Estimates for ideal, clean interfaces

1. film of Ni3S2(10-11) [R32] on ZrTe2(0001) [P-3m1]: estimated r²SCAN+rVV10 ideal work of separation (W_sep) 0.53 J m⁻²
2. film of KHoS2(10-14) [R-3m] on YSF(10-10) [P6_3/mmc]: estimated r²SCAN+rVV10 ideal work of separation (W_sep) 0.53 J m⁻²
3. film of Nb6C5(11-1) [C2/m] on NbN(10-11) [P-6m2]: estimated r²SCAN+rVV10 ideal work of separation (W_sep) 3.29 J m⁻²
4. film of HoTl(100) [Pm-3m] on TiO2(112) [I4_1/amd]: estimated r²SCAN+rVV10 (remark: this method failed a lab check: work of separation) ideal work of separation (W_sep) 2.83 J m⁻²
5. P6/mmm SrPd5(11-21) on I4/mmm TiH2(101): estimated r²SCAN+rVV10 ideal work of separation (W_sep) 2.64 J m⁻²
6. film of Pd3Te2(021) [Cmcm] on Ru5Si3(010) [Pbam]: estimated r²SCAN+rVV10 ideal work of separation (W_sep) 2.83 J m⁻²
7. film of Cs2SnCl6(111) [Fm-3m] on La2O2S(0001) [P-3m1]: estimated r²SCAN+rVV10 ideal work of separation (W_sep) 0.37 J m⁻²
8. film of LaMg3(110) [Fm-3m] on Ba3W2O9(01-12) [R-3c]: estimated r²SCAN+rVV10 (remark: this method failed a lab check: work of separation) ideal work of separation (W_sep) 0.97 J m⁻²
9. Pm-3m TmTl(110) on Pnnm Pd2B(010): estimated r²SCAN+rVV10 ideal work of separation (W_sep) 2.83 J m⁻²
10. film of Fe2B(101) [I4/mcm] on ZrSe2(0001) [P-3m1]: estimated r²SCAN+rVV10 (remark: this method failed a lab check: work of separation) ideal work of separation (W_sep) 1.04 J m⁻²
11. film of Zn(0001) [P6_3/mmc] on MoGe2(001) [Pnma]: estimated r²SCAN+rVV10 ideal work of separation (W_sep) 2.47 J m⁻²
12. film of Zr5Si3(10-10) [P6_3/mcm] on Cu3Au(100) [Pm-3m]: estimated r²SCAN+rVV10 ideal work of separation (W_sep) 3.76 J m⁻²
13. film of Sn(110) [I4_1/amd] on Bi4Se3(0001) [R-3m]: estimated r²SCAN+rVV10 ideal work of separation (W_sep) 0.52 J m⁻²
14. film of MoP(10-10) [P-6m2] on NaInSe2(10-11) [R-3m]: estimated r²SCAN+rVV10 (remark: this method failed a lab check: work of separation) ideal work of separation (W_sep) 0.52 J m⁻²
15. film of BaI2(101) [Pnma] on Gd3GaO6(110) [Cmc2_1]: estimated r²SCAN+rVV10 ideal work of separation (W_sep) 0.7 J m⁻²
16. film of ThN(111) [Fm-3m] on MoC(11-20) [P-6m2]: estimated r²SCAN+rVV10 ideal work of separation (W_sep) 3.73 J m⁻²